Calculated results with some random noise added

Calculations on P on Ge's site next to P on Ge's site in zinc-blende SiGe (an ordered alloy) with approximate HSE06 (remark: P_Ge–P_Ge can rearrange into a lower defect) yield a distance of the +2/+1 level below the conduction band of 0.38 eV.
Calculations on scandium replacing a magnesium atom in rock-salt MgO with approximate HSE06 yield a +1/0 thermodynamic level below the CBM of -0.03 eV.
With approximate HSE06, we obtain for a nearest-neighbor pair of Te substituting for Si and Au replacing a Si atom in Si-I a CBM-referenced depth of ε(+1/0) of 0.61 eV.
With approximate HSE06, we obtain for N on O's site next to interstitial Cu in α-quartz SiO2 (remark: the host may rearrange around N_O–Cu_i(-2)) a CBM-referenced depth of ε(0/-2) of 1.18 eV.
Calculations on the 1NN complex of W on the Hf sublattice with one Ga atom in place of a host Hf atom in HfZrO4 (Pc) (an ordered alloy) with approximate HSE06 (remark: some electrons of Ga_Hf–W_Hf(-4) may be the host's own; a level of Ga_Hf–W_Hf may be missing) yield a ε(-2/-4) measured down from the conduction band edge of 0.08 eV.
With approximate HSE06, we obtain for the F_O-V_O complex in alpha-quartz GeO2 a depth of the +1/-1 level below the CBM of 1.77 eV.
With approximate HSE06, we obtain for substitutional Cl on the O sublattice paired with a Mg atom occupying a Ga site in beta-Ga2O3 (C2/m) a transition level below conduction band (+1/0) of 3.43 eV.
Calculations on a Mg atom occupying a Hf site paired with a missing O atom in o-HfO2 (Pca21) with approximate HSE06 yield a distance of the 0/-1 level below the conduction band of 1.45 eV.